Estimates, from a fitted model

For each compound: ML-estimated thermal conductivity [W/(m K)]; ML-estimated volume modulus [gigapascals]
KAsS2: 1.5 15.2
Cr2Mo3Se9: 11 46.3
Lu4Ge3O12: 5.2 135
La2Ga0.33As0.01Sb0.99S5: 0.9 52
Na9TbTe6: 1.1 23.8
CuCr0.7Sn1.3S4: 1.2 70
Cd2.8Mg0.2As2: 1.3 56
Rb3Li3HoCu3Sb5: 1.2 31.1
CdSnSb2: 3.4 47.9
Ca3Dy2GaSb5: 1.0 49.3
CdCl: 1.3 23.1
Nb2.95V0.05Co1.005S6: 3.4 91
Ca3Ir2F12: 1.8 59
Mg2Ge0.7Si0.3: 3.9 54
Gd3FeO6: 3.6 148
BaMg2As2: 4.9 44.8
MgAsS3: 2.2 32.7
BaZrSe3: 0.79 61
Rb4PbCl6: 0.47 14.1
BaCaGeS4: 1.2 36.0
LiReF8: 1.5 20.4
NaAgTe: 0.61 32.5
CdTiS3: 1.2 71
Cu2Si3S3: 4.0 75